Machine-learning estimates, not calculations

HfTe₃(001) on Bi₂O₂Se(103) by ML-predicted r²SCAN+rVV10 (remark: this method failed a lab check: work of separation) → work of separation 0.4 J m⁻²
NiAl(110) bonded to TaN-terminated TaN(101̄1) (tungsten carbide structure) by ML-predicted r²SCAN+rVV10 (remark: this method has passed no lab check, and failed one on pairs that react) → work of separation 2.89 J m⁻²
Pm-3m CoAl(111) on P63/mmc WSe2(0001) by ML-predicted r²SCAN+rVV10 (remark: this method failed a lab check: work of separation) → work of separation 1.21 J m⁻²
Ta(110) on YB2(10−11) (aluminium diboride structure) by ML-predicted r²SCAN+rVV10 (remark: this method has passed no lab check, and failed one on pairs that react) → work of separation 3.41 J m⁻²